A fitted model's guesses (not calculations)

Q: What does ML-r2SCAN+U and HSE06 give for CaMgMn₃V₃O₁₀ (space group P1, No. 1)?
A: The static dielectric constant is 19.

Task: estimate the ML-r2SCAN result for Ba₆CdZr(BO₃)₆ (space group R3̄, No. 148).
Answer: static dielectric constant 13

Task: estimate the ML-r2SCANh result for silver copper niobium telluride (Ag₂CuNbTe₄) (space group P4̄2m, No. 111).
Answer: static dielectric constant 8

Q: What does ML-r2SCAN give for Ca₃Tl₃TaSi₂O₁₄ (space group P1, No. 1)?
A: The static dielectric constant is 27.